Within ML-HSE, La$_{0.73}$Si$_{0.19}$Y$_{0.08}$O$_{1.595}$ glass (remark: a learned potential made the glass) is found to have an estimated E$_g$ including tail states of 5.1 eV.